Machine-learning estimates, not calculations

- C49 ZrSi2(001) covered by hcp Os(10-10): estimated r2SCAN+rVV10 work per unit area to separate the interface into two free surfaces 4.43 J/m²